Machine-learning estimates, not calculations

ML-HSE06 gives Lu on Hf's site next to Y on Hf's site in HfO2 [Pca21] (remark: shallow levels aren't counted) an energy of the +1/0 transition above the valence band top of 0.48 eV.